Estimates only: a machine-learned model predicted what each named method would give, and no value below is a calculation or measurement. Some random noise has been added.

If you need the interfacial work of separation (both surfaces relaxed, impurity retained by the one that binds it more strongly) for the Rh(111)/MoN(10-11) (δ-MoN structure) boundary decorated with a sheet density of 3.1e14 C atoms per cm² (remark: this method has passed no lab check, and failed one on pairs that react), ML-estimated r²SCAN+rVV10 gives about 3.3 J m⁻².
In the ML-estimated r²SCAN+rVV10 description of V(110) on MgAl2O4(001) (spinel structure) with an amount of B equivalent to 2/3 ML where the two meet (remark: this method failed a lab check: a work of adhesion's change between two substrates), the film-substrate work of separation (including relaxation, with the impurity remaining on the surface where it is more stable) is 0.5 J m⁻².
Entry for TiN(001) bonded to NbB(010) (CrB structure) with Al at an areal density of 10.8 nm^-2 in between (remark: this method has passed no lab check, and failed one on pairs that react): ML-estimated r²SCAN+rVV10 film-substrate work of separation (including relaxation, with the impurity remaining on the surface where it is more stable) = 1.4 J m⁻².
The entry for Sn(100) on HfC(001) (rock salt structure) with S at 0.42 monolayer coverage where the two meet (remark: this method has passed no lab check, and failed one on pairs that react) records the ML-estimated r²SCAN+rVV10 relaxed separation energy per unit area as 0.56 J m⁻².
With the ML-estimated r2SCAN functional, the relaxed separation work for Pb(001) on Y2SiO5(001) (X2 oxyorthosilicate structure) with 5.5e14 B atoms per square centimetre trapped beneath the film (remark: not checked against measurements) works out to 0.55 J m⁻².
Based on ML-estimated r²SCAN+rVV10, the relaxed film-substrate work of separation for the Co(0001)/Ti-terminated Ti5Si3(0001) (Mn5Si3 structure) stack with a sheet density of 1.3e15 O atoms per cm² between the layers (remark: this method has passed no lab check, and failed one on pairs that react) is estimated at about 1.7 J m⁻².
The separation energy per unit area (after relaxation, impurity kept on the side that minimizes the energy) that ML-estimated r²SCAN+rVV10 assigns to the Ta(110)/Ta2O5(100) (B-type pentoxide structure) junction incorporating 1.0e15 F atoms per square centimetre (remark: this method failed a lab check: a work of adhesion's change between two substrates) is about 0.44 J m⁻².
Property: relaxed separation work (lower of the values for leaving the impurity on the film or on the substrate); system: Cr(110) bonded to Ti-terminated Ti5Si3(0001) (Mn5Si3 structure) with 2.8 B atoms per square nanometre in between (remark: not checked against measurements); ML-estimated r2SCAN value: about 3.6 J m⁻².
At the ML-estimated r²SCAN+rVV10 level, the interfacial work of separation (both surfaces relaxed, impurity retained by the one that binds it more strongly) for Tl(0001) bonded to MoB2(01-12) (rhombohedral MoB2 structure) with H at 1.33 monolayer coverage in between (remark: this method has passed no lab check, and failed one on pairs that react) is about 0.65 J m⁻².
The ML-estimated r²SCAN+rVV10 value of the interfacial work of separation for Sn(100) on SrO(110) (rock salt structure) with B impurities at 1.2e15 cm⁻² where the two meet (remark: this method failed a lab check: a work of adhesion's change between two substrates) is 1.2 J m⁻².
ML-estimated r2SCAN | PtCoO2(11-20) (delafossite structure) covered first with 9.5e14 atoms/cm² of F and then with Ir(111) (remark: not checked against measurements) | relaxed work of separation | about 1.6 J m⁻²
